Machine-learning estimates, not calculations

Compound & Space group & Case & Functional & Migration barrier [eV] \\
\hline
hafnium orthosilicate & I4$_{1}$/amd & $\mathrm{N_{i}}$ diffusion, zircon-type, -1 charge state & ML-HSE06 hybrid DFT & 1.28 \\
AlN & P63mc & C migration by the interstitial mechanism, wurtzite, charge 0 & ML-estimated HSE06 hybrid DFT & 1.84 \\
C & Fd-3m & Si migration by the interstitial mechanism, diamond-cubic, charge -2 & ML-estimated r2SCAN meta-GGA & 4.21 \\
yttria & Ia$\bar{3}$ & $\mathrm{W_{i}}$ diffusion, bixbyite, +3 charge state & surrogate r2SCAN meta-GGA & 2.3 \\
MgO & Fm-3m & C migration by the interstitial mechanism, rock-salt, charge -2 & ML-predicted r2SCAN meta-GGA & 2.16 \\
yttrium oxyfluoride & R$\bar{3}$m & $\mathrm{Zr_{i}}$ diffusion, rhombohedral, +2 charge state & ML-r2SCAN meta-GGA & 2.08 \\
zinc(II) oxide & P6$_{3}$mc & $\mathrm{H_{i}}$ diffusion, wurtzite, -1 charge state & ML-HSE06 hybrid DFT & 1.03 \\
SiC & P63mc & Cd migration by the vacancy mechanism, 4H, on C's site, paired with a vacancy of C, charge -4 & ML-estimated HSE06 hybrid DFT & 4.33 \\
aluminum oxide & C2/m & aluminum-vacancy-assisted migration of aluminum-site copper, θ-phase, -4 charge state & ML-predicted r2SCAN meta-GGA & 2.26 \\
titanium mononitride & Fm$\bar{3}$m & nitrogen-vacancy-assisted migration of nitrogen-site ruthenium, rock-salt & ML-predicted r2SCAN meta-GGA & 3.79 \\
ZnTe & F-43m & Hf migration by the interstitial mechanism, zinc-blende, charge +4 & estimated r2SCAN meta-GGA & 1.67 \\
GaAs & F-43m & Mn migration by the interstitial mechanism, zinc-blende, charge 0 & ML-estimated HSE06 hybrid DFT & 0.41 \\
TiO2 & I41/amd & F migration by the interstitial mechanism, anatase, charge +1 & ML-r2SCAN meta-GGA & 1.63 \\
silicon & Fd$\bar{3}$m & silicon-vacancy-assisted migration of silicon-site chromium, diamond-cubic, -1 charge state & surrogate r2SCAN meta-GGA & 1.44 \\
tantalum mononitride & P$\bar{6}$m2 & nitrogen-vacancy-assisted migration of nitrogen-site aluminum, WC-type & ML-predicted r2SCAN meta-GGA & 5.03 \\
BN & P63/mmc & Ru migration by the interstitial mechanism, hexagonal, charge +1 & estimated HSE06 hybrid DFT & 0.46 \\